Machine-learning estimates, not calculations

compound, functional, remark, ideal work of separation [J/m²]
La4Ti3O12(10-14) grown on CdP2(100), surrogate r2SCAN+rVV10, -, 1
Ir(001) on CeO2(110) (fluorite structure), surrogate r2SCAN+rVV10, this method failed a lab check: a work of adhesion's change between two substrates, 2.1
YH2(111) grown on BeSe(110), surrogate r2SCAN+rVV10, this method failed a lab check: work of separation, 0.8
MoP2(010) grown on TmAu(100), surrogate r2SCAN+rVV10, -, 3
cubic SrZrO3(100) grown on BaO2(001), surrogate r2SCAN+rVV10, -, 0.8
hexagonal Co(0001) grown on Ca(111), surrogate r2SCAN+rVV10, -, 2.6
ZrN(100) grown on AlP(110), surrogate r2SCAN+rVV10, this method failed a lab check: work of separation, 1.2
Nb(110) grown on TiAlN2(110) [rock salt (100)], surrogate r2SCAN+rVV10, -, 2.8